Q: What does ML-r2SCAN meta-GGA give for La3Se4 on a GaAs(110) substrate?
A: The interfacial energy σ is 0.63 J/m^2.

Q: What does ML-r2SCAN meta-GGA give for the (1 1 1) surface plane of La3Ce2Te4 (space group P4/mmm)?
A: The meta-GGA (r2SCAN) adsorption energy for *O is -2.91 eV.

Q: What does ML-r2SCAN with HSE06 band edges give for MgRh on GaP(001) (remark: this method failed a lab check)?
A: The n-type barrier height is 1.23 eV.

Task: estimate the ML-r2SCAN+rVV10 with HSE06 band edges result for the cubic Si(110)/monoclinic NiWO4(120) interface, lattice match 2.
Answer: valence band lineup (Si measured from NiWO4) 2.73 eV

Task: estimate the ML-r2SCAN meta-GGA result for SiO2 covered by Re3Pt (remark: a learned potential made the glass).
Answer: work per unit area to separate the interface without relaxation 0.85 J/m^2

Q: What does ML-r2SCAN+rVV10 with HSE06 band edges give for MoSi2N4 monolayer on a HfN(100) electrode (remark: this method failed a lab check)?
A: The n-type barrier height is -0.15 eV.

Q: What does ML-r2SCAN meta-GGA give for a neutral Al vacancy in Ca7Al3N2 (space group Cmmm) (Al-rich)?
A: The defect formation energy is 1.15 eV.

Q: What does ML-r2SCAN meta-GGA give for Y3HfTh3Fe8Pd15 (space group R3m)?
A: The estimated bandgap is 0.00 eV.

Q: What does ML-r2SCAN meta-GGA give for the (11-1) surface of Mg2SrTl2O6 (space group C2/c)?
A: The ionization potential (IP) is 5.34 eV.

Task: estimate the ML-r2SCAN+rVV10 result for Fd-3m Si(111) on P-3m1 PtSe2(0001), fit 2 (remark: this method failed a lab check).
Answer: work of separation W_sep 1.11 J/m^2

Q: What does ML-r2SCAN meta-GGA give for platinum dissolved at low concentration in W (space group I-43m)?
A: The dissolution energy from the elemental solute is 0.63 eV.

Task: estimate the ML-r2SCAN+rVV10 with HSE06 band edges result for monolayer GaSe on ZrN(100) (remark: this method failed a lab check).
Answer: n-type barrier height 0.47 eV